Rough figures, taken from calculations and perturbed at random.

Within approximate HSE06 hybrid DFT, the metastable (3-/4-) level's depth below the conduction band minimum for V_Ga-F_i in wurtzite GaN (remark: v_Ga–F_i(-4) may not be converged; v_Ga–F_i can rearrange into a lower defect) comes to about 0.21 eV.
Checked the approximate r2SCAN meta-GGA three-dimensional migration energy for fluorine interstitial migration in tetragonal SrTiO3 (I4/mcm, #140, 1+ charge state) (remark: r2SCAN's barrier changed by +0.56 eV from the smaller supercell to the larger, so it may not be converged in the cell's size; At the highest saddle the closed shell isn't the lowest electronic state) and got 3.03 eV.
Entry for the B-for-Ga or B-for-In substitution at the heterointerface of In0.5Ga0.5P on (001)-oriented GaAs (0.78×10¹⁴ atoms/cm²): approximate r2SCAN meta-GGA bulk-to-interface segregation energy ΔE_seg (GaAs bulk reference) = about -0.05 eV.
Approximate HSE06 with spin–orbit coupling | Si0.71875Ge0.28125/Si0.875Ge0.125 on Si(001) | CBM of Si0.875Ge0.125 relative to Si0.71875Ge0.28125 | about -0.29 eV
Entry for the Al0.125Ga0.875N/Al0.375Ga0.625N heterojunction, (0001) orientation, at the in-plane lattice constant of AlN (remark: this method failed a lab check: barrier for holes): approximate HSE06 with spin–orbit coupling VBM of Al0.125Ga0.875N relative to Al0.375Ga0.625N = about 0.2 eV.
The approximate r2SCAN (Ansatz, on VASP's structure) number for the change in electron barrier height (ΔΦB,n) of a-Ti0.50Si0.50/Si (contact sample 23, dopant: B_Si, plane 4, site 1, NN: 4 Si) is about 0.6 eV.
At the approximate HSE06 hybrid DFT level, the complex binding energy (isolated defects minus complex) for neutral defects for Cd_In-Si_In in cubic InP (F-43m, #216) is 1.10 eV.
The approximate r2SCAN with HSE06 band edges prediction for the φBp of Nb5Si3 on Si(001), with segregated Be (remark: this method failed its lab check) is 0.61 eV.
For a system consisting of Al_Si-B_Si in alpha-quartz SiO2 (P3_221, #154) (remark: the host may rearrange around Al_Si–B_Si(0)), the approximate HSE06 hybrid DFT acceptor ionization energy (0/-) is about 2.1 eV.
